Estimates, from a fitted model

Each compound, then its ML-estimated enthalpy of formation [eV/atom]
In0.6468Zn0.0132Pd0.906Au0.434 is -0.50
intermetallic LaTa2 [Fd-3m] is 0.08
Ca10GeN8 is -0.98
Ca2Li2S3O12 is -2.32
intermetallic HoW12 is 0.02
Ca2CoNbO6 is -2.81
intermetallic Dy2FeRh is -0.45
Sr3Ga2Br12 is -1.81
La2Ir is -0.57
HfAl0.76Zn2.24 is -0.38
AgRh4O6F is -0.92
orthorhombic TiGd2O5 is -3.68
ReSi3 (rhenium silicide) is -0.27
Gd2CF2 is -2.60
In4PdO7 (indium palladium oxide) is -1.69
BaIr2O4 (barium iridium oxide) is -1.49
Mg3CaK2Ge3O11 is -2.53
intermetallic NbAl1.02Cu0.98 is -0.33
PdV2S4 is -0.88
Lu5Te3 (lutetium telluride) is -1.11
ZnIr2Se4 (zinc iridium selenide) [Fd-3m] is -0.50
VIn2O4 is -2.08
Ba2Nd2O5 (barium neodymium oxide) is -3.35
yttrium(III) telluride is -1.61
Ba2Mg2Ti11N15 (barium magnesium titanium nitride) is -1.62
Sr12Si7 (strontium silicide) is -0.45
TbLa2PO7 is -3.64
NH4YS2O8 is -1.64
CeGdZrO5 (cerium gadolinium zirconium oxide) is -3.82
KSb3F10 is -2.52
TlMo3 is 0.23
TiH1.2F0.3 is -0.94